Estimates, from a fitted model

ML-estimated band gap [eV]
ZrGeRu$_{1.7}$Co$_{0.3}$ 0.35
Na$_{2}$PdBr$_{4}$ 1.77
Ag$_{11}$Re$_{4}$O$_{24}$ 1.55
NaHoS3 2.41
La$_{3}$Al$_{0.4}$In$_{0.6}$Ge$_{0.5}$S$_{7}$ 2.60
CeKSe3Sr 2.42
IrFeO$_{3}$ 1.17
Cs2NaBiBr6 2.63
K$_{6}$Cu(SeO$_{5}$)$_{2}$ 2.57
RbTlI$_{4}$ 1.85
BiP$_{0.99}$N$_{0.01}$O$_{4}$ 3.99
SmTmO$_{3}$ 5.43
Cr$_{5}$S$_{3}$I$_{6}$Cl$_{3}$ 1.22
Dy5BrO10 3.49
Zn2N0.94P0.06Cl 3.19
Al0.08Ga0.92As 1.51